Formula, Space group, Functional, Bulk modulus K [GPa]
BiAgAu2, #225, ML-r²SCAN, 101
ScHf7Sr2N9O3, #160, ML-r²SCAN, 193